Estimates, from a fitted model

Columns: ML-estimated hardness [gigapascals]; ML-estimated Young's modulus E [GPa]; ML-estimated bulk modulus [GPa]; ML-estimated coefficient of thermal expansion [10⁻⁶/K]; ML-estimated atomic volume Ω [Å³]
NdLiAg2Te3 = 1.47 47 40 17 27.0
Pd3Bi2Ga = 3.00 73 100 16 19.25
Cu3Mo7 = 6.0 260 220 7.9 14.47
Ti3Ni = 5.7 120 130 11 15.33
NdNiGe2 = 3.94 130 100 13 18.40
Y3In5Se12 = 2.46 54 48 12 26.4
Cu8Ge = 5.0 130 130 17 12.15
BaHoO3 = 5.5 150 120 10 16.25
Fe3As2 = 4.73 120 100 18 13.88
Al0.87Pt0.13Sb0.57Bi1.35 = 1.79 47 46 14 28.2
Co2Sn4O = 5.0 130 110 14 17.89
PtNb2 = 8.1 250 250 8.0 16.94
LaMn5CrSn6 = 3.65 110 69 18 19.22
YCrNb4 = 4.28 100 140 7.7 18.99
MgYb2C2 = 6.1 110 100 11 16.22
Sr3Cu2Bi2Se4S4 = 1.50 59 47 16 24.4